Learned estimates of DFT results for possibly hypothetical materials:

ML-r2SCAN gives the (210) surface of Sr3GeO (Pm-3m) (from the bulk band edges) an ionization energy of 2.4 eV.

ML-r2SCAN gives the (100) surface plane of Ag$_{2}$Te$_{3}$O$_{8}$ (P$\bar{1}$) (from the bulk band edges) an ionization energy of 5.4 eV.

ML-HSE06 gives the (100) surface plane of FeCsF$_{3}$ (I4/mcm) (from the bulk band edges) an ionization energy of 4.7 eV.

ML-r2SCAN predicts that the (01$\bar{1}$2) surface plane of beta-calcium nitride (from the bulk band edges) has an ionization energy of 3.2 eV.